Estimates, from a fitted model

Table. ML-estimated Debye characteristic temperature [K].
EuPPd | 243
V3MnN2 | 609
tetragonal SmNiGe3 (I4mm, no. 107) | 314
YbSe3 | 195
Fe2SbAs | 340
CdHg4S5 | 167
CoNb2Fe | 360
Al2Pb | 211
Pd3Si7 (Im-3m) | 363
iron trihydride | 734
Sr2MnMg2As2O2 | 299
rhombohedral B6P0.94As0.06 (R-3m, no. 166) | 1220
Li4Ti4ZrO12 | 641
TbCu4Ag | 273
Ag6BiS | 152
tetragonal Cu4Rh (I4/m, no. 87) | 326